Estimates, from a fitted model

ML-estimated thermal conductivity [W/mK]:
Nd2EuTe4: 0.96
Ag3TiTe3.52Se0.48: 0.51
CrGeSe3: 2.78
LaErLi2F8: 3.40
GeSc3SbTe7: 0.80
Cu3NbS3.87Se0.13: 3.67
tantalum tetrafluoride: 7.8
BaBe2Bi2 (P-3m1): 4.21